Learned estimates of DFT results for real and hypothetical materials.

ZnNiO2(11-2) [No. 12], from the bulk band edges; ML-r2SCAN+U; ionization energy 5.14 eV
Mg3Mo5Ni4 [P4/mmm]; ML-r²SCAN; formation energy -0.01 eV per atom
BaLaPd2Ga2 [No. 164]; ML-r²SCAN; formation energy -0.77 eV per atom
Sc3InS6 [No. 146], Sn incorporated on the In sublattice; ML-r2SCAN with HSE06 band edges (remark: further charges may be stable); (+/0) defect level above the top of the valence band 1.66 eV
Ga15SbTe8Se32 [No. 82], Se interstitial migration, path: the easiest; ML-r2SCAN+rVV10 on a learned potential's paths; migration energy 0.59 eV
W3N2(11-20) [No. 194]; ML-r²SCAN; vacuum work function 4.81 eV
amorphous Sb63Ge22Sn9Si6 oxide; ML-r2SCAN+rVV10 (remark: a learned potential made the glass); ΔEf -1.58 eV per atom
SiGe (62.5% Ge)/SiGe (21.875% Ge) heterojunction, coherently strained to (001)-oriented Si0.25Ge0.75; ML-HSE06 + SOC (remark: this method failed a lab check); VBO (Si0.375Ge0.625 − Si0.78125Ge0.21875) 0.21 eV